These calculated values have been blurred a little, so none is exact

approximate HSE06 run on B4 ZnO, oxygen–zinc divacancy finished: binding energy for neutral defects (isolated defects minus complex) = 4.16 eV
approximate HSE06 run on low quartz (SiO₂), carbon-on-silicon substitution next to a nitrogen-on-oxygen substitution finished: binding energy for (C_{Si}-N_{O})⁻¹ formed from C_{Si}⁰ + N_{O}⁻¹ (isolated defects minus complex) = 0.47 eV
approximate HSE06 run on alpha-SnO [P4/nmm], Ga on Sn's site next to a vacancy of Sn finished: binding energy for Fermi level at the valence band maximum (isolated defects minus complex) = 0.97 eV
approximate HSE06 run on monoclinic ZrO₂, silicon-on-zirconium substitution next to the fluorine interstitial (remark: the host may rearrange around Si_Zr–F_i(0); Si_Zr–F_i can rearrange into a lower defect; the host may rearrange around F_i(0); F_i can rearrange into a lower defect) finished: binding energy for (Si_{Zr}-Fᵢ)⁰ formed from Si_{Zr}⁰ + Fᵢ⁰ (isolated defects minus complex) = 0.91 eV
approximate HSE06 run on monoclinic HfO₂ [P2₁/c], barium-on-hafnium substitution next to a tungsten-on-hafnium substitution (remark: the host may rearrange around Ba_Hf–W_Hf(+3); the host may rearrange around Ba_Hf(+1); a lower state of Ba_Hf(+1) may be missing) finished: binding energy for Fermi level at the host's own trapped hole's level (isolated defects minus complex) = 0.02 eV
approximate HSE06 run on BN [F-43m], sulfur-on-nitrogen substitution next to the hydrogen interstitial (remark: S_N–H_i(+2) is lower with its parts further apart) finished: binding energy for (S_{N}-Hᵢ)⁺² formed from S_{N}⁺¹ + Hᵢ⁺¹ (isolated defects minus complex) = -1.42 eV
approximate HSE06 run on tetragonal rutile SnO₂, indium-on-tin substitution next to an antimony-on-tin substitution finished: binding energy for neutral defects (isolated defects minus complex) = 2.48 eV
approximate HSE06 run on C [Fd-3m], Ge on C's site next to Ge on C's site finished: binding energy for (Ge_{C}-Ge_{C})⁺¹ formed from Ge_{C}⁰ + Ge_{C}⁰ + h⁺ (isolated defects minus complex) = -1.58 eV
approximate HSE06 run on monoclinic Ga₂O₃, titanium-on-gallium substitution next to a zirconium-on-gallium substitution finished: binding energy for (Ti_{Ga}-Zr_{Ga})⁺¹ formed from Ti_{Ga}⁰ + Zr_{Ga}⁺¹ (isolated defects minus complex) = -0.05 eV
approximate HSE06 run on zinc-blende SiGe [F-43m], Sn on Ge's site next to a vacancy of Si, an ordered alloy (remark: Sn_Ge(0) can rearrange into a lower defect) finished: binding energy for (Sn_{Ge}-V_{Si})⁻¹ formed from Sn_{Ge}⁰ + V_{Si}⁻¹ (isolated defects minus complex) = 0.93 eV
approximate HSE06 run on θ-Al₂O₃, nitrogen-on-oxygen substitution next to an oxygen-site vacancy finished: binding energy for neutral defects (isolated defects minus complex) = 1.63 eV
approximate HSE06 run on ordered Hf₀.₅Zr₀.₅O₂ [Pc], lanthanum-on-zirconium substitution next to an oxygen-site vacancy, chemically ordered alloy finished: binding energy for (La_{Zr}-V_{O})⁺¹ formed from La_{Zr}⁻¹ + V_{O}⁺² (isolated defects minus complex) = 0.94 eV
approximate HSE06 run on wurtzite AlN [P6₃mc], gallium-on-aluminum substitution next to a silicon-on-aluminum substitution finished: binding energy for Fermi level at the valence band maximum (isolated defects minus complex) = -0.35 eV
approximate HSE06 run on zinc-blende ZnS [F-43m], Ag on Zn's site next to a vacancy of S finished: binding energy for neutral defects (isolated defects minus complex) = 1.92 eV
approximate HSE06 run on cubic GaP, zinc-on-gallium substitution next to a zinc-on-gallium substitution finished: binding energy for (Zn_{Ga}-Zn_{Ga})⁻¹ formed from Zn_{Ga}⁻¹ + Zn_{Ga}⁻¹ + h⁺ (isolated defects minus complex) = -0.12 eV
approximate HSE06 run on 4H-SiC [P63mc], Cl on C's site next to interstitial F finished: binding energy for Fermi level in the middle of the gap (isolated defects minus complex) = 2.26 eV